# Surrogate-model predictions

ML-r²SCAN+rVV10 gives Th₂Al₃ [R3̄m] an E_form of -0.41 eV atom⁻¹.